Estimates, from a fitted model

Columns: ML-estimated volume per atom V₀ [Å³ per atom]; ML-estimated enthalpy of formation [eV atom⁻¹]; ML-estimated total thermal conductivity [W/(cm K)]; ML-estimated Young modulus [GPa]
Zr2CdVAg2F17 | 14.58 -2.96 0.0081 37
SrAs2H12CCl2O11 | 11.34 -1.26 0.0095 30
Ca2LiLa(CO3)4 | 11.59 -2.47 0.0207 80
Bi0.74Sr0.26AlO3 (R3c) | 11.42 -2.58 0.0233 180
AgC4O3Br3H6S | 14.79 -0.41 0.0086 16
CaScF6 | 16.93 -4.01 0.065 73
skutterudite NiSb3 | 23.1 -0.17 0.204 100
Y2ScTaO7 (Fd-3m, no. 227) | 12.67 -3.74 0.0130 230